Machine-learning estimates, not calculations

Im-3m Ta (111) on top of P3<sub>2</sub>21 SiO<sub>2</sub> (01-11) | surrogate r2SCAN+rVV10 (remark: this method failed a lab check: work of separation) | work of separation W<sub>sep</sub>: 2.5 J/m2
V (110)/MoSi<sub>2</sub> (001) interface | surrogate r2SCAN+rVV10 (remark: this method has passed no lab check, and failed one on pairs that react) | work of separation W<sub>sep</sub>: 4.8 J/m2
P6<sub>3</sub>/mmc Ti<sub>3</sub>SiC<sub>2</sub> (0001) on top of R-3m Ba<sub>3</sub>Nb<sub>2</sub>O<sub>8</sub> (0001) | surrogate r2SCAN+rVV10 (remark: this method failed a lab check: work of separation) | work of separation W<sub>sep</sub>: 0.4 J/m2
Cmc2<sub>1</sub> Ca<sub>3</sub>Ti<sub>2</sub>O<sub>7</sub> (100) on top of P4<sub>2</sub>/nmc ZrO<sub>2</sub> (100) | surrogate r2SCAN+rVV10 | work of separation W<sub>sep</sub>: 1.3 J/m2
Pm-3m RuAl (110) on top of P3<sub>2</sub>21 SiO<sub>2</sub> (10-10) | surrogate r2SCAN+rVV10 (remark: this method failed a lab check: work of separation) | work of separation W<sub>sep</sub>: 2.7 J/m2
Fm-3m Ag(111) on R-3m Ti5Al2C3(0001) | surrogate r2SCAN+rVV10 | work of separation W<sub>sep</sub>: 3.2 J/m2
R3m NiS (10-11) on top of P-6m2 WC (10-11) | surrogate r2SCAN+rVV10 | work of separation W<sub>sep</sub>: 3.2 J/m2
P6<sub>3</sub>/mmc Ta<sub>2</sub>GaC (0001) on top of Fm-3m Ba<sub>2</sub>MgWO<sub>6</sub> (111) | surrogate r2SCAN+rVV10 (remark: this method failed a lab check: work of separation) | work of separation W<sub>sep</sub>: 1.5 J/m2
F-43m NiMnSb (100) on top of Pm-3m Ti<sub>3</sub>AlC (111) | surrogate r2SCAN+rVV10 | work of separation W<sub>sep</sub>: 3.6 J/m2
P6<sub>3</sub>/mmc K<sub>3</sub>Bi (10-10) on top of P-6m2 InSe (0001) | surrogate r2SCAN+rVV10 | work of separation W<sub>sep</sub>: 0.3 J/m2
P6<sub>3</sub>/mcm Sc<sub>5</sub>Si<sub>3</sub> (0001) on top of Fm-3m Rb<sub>2</sub>O (111) | surrogate r2SCAN+rVV10 (remark: this method failed a lab check: work of separation) | work of separation W<sub>sep</sub>: 1.8 J/m2
I4/mmm NbPd3(001) on P4/nmm SnO(001) | surrogate r2SCAN+rVV10 (remark: this method failed a lab check: work of separation) | work of separation W<sub>sep</sub>: 1.9 J/m2
P42/mnm TaO2(100) on Pm-3n Mo3Si(110) | surrogate r2SCAN+rVV10 | work of separation W<sub>sep</sub>: 2.5 J/m2
I4/mmm TaNi<sub>2</sub> (001) on top of P-3m1 Ta<sub>2</sub>C (10-10) | surrogate r2SCAN+rVV10 | work of separation W<sub>sep</sub>: 6 J/m2
Pm-3m Fe<sub>4</sub>N (111) on top of P6<sub>3</sub>/mmc Pr (0001) | surrogate r2SCAN+rVV10 | work of separation W<sub>sep</sub>: 2.8 J/m2
R-3m As(0001) on Pm-3m ScPt3(111) | surrogate r2SCAN+rVV10 | work of separation W<sub>sep</sub>: 1.9 J/m2
Pnma Ir2Si(001) on Pnnm PtGe2(010) | surrogate r2SCAN+rVV10 | work of separation W<sub>sep</sub>: 2.7 J/m2
R-3c LaCuO<sub>3</sub> (11-20) on top of Im-3m K (110) | surrogate r2SCAN+rVV10 | work of separation W<sub>sep</sub>: 1.8 J/m2
Pmmn Cu<sub>3</sub>Sn (001) on top of Pm-3m TiIr<sub>3</sub> (100) | surrogate r2SCAN+rVV10 | work of separation W<sub>sep</sub>: 3.7 J/m2
R-3m Ti<sub>5</sub>Al<sub>2</sub>C<sub>3</sub> (0001) on top of I4<sub>1</sub>/amd TaBO<sub>4</sub> (100) | surrogate r2SCAN+rVV10 (remark: this method failed a lab check: work of separation) | work of separation W<sub>sep</sub>: 3.3 J/m2
P4/nmm LaSF(101) on Fm-3m SrO(100) | surrogate r2SCAN+rVV10 | work of separation W<sub>sep</sub>: 0.5 J/m2
Pnma BaCO3(001) on P63mc BeO(10-10) | surrogate r2SCAN+rVV10 | work of separation W<sub>sep</sub>: 0.5 J/m2
Sr (111)/RuSi (110) interface | surrogate r2SCAN+rVV10 (remark: this method has passed no lab check, and failed one on pairs that react) | work of separation W<sub>sep</sub>: 1.9 J/m2
Ni (001)/Sc<sub>2</sub>Si<sub>2</sub>O<sub>7</sub> (110) interface | surrogate r2SCAN+rVV10 (remark: this method failed a lab check: a work of adhesion's change between two substrates) | work of separation W<sub>sep</sub>: 1.2 J/m2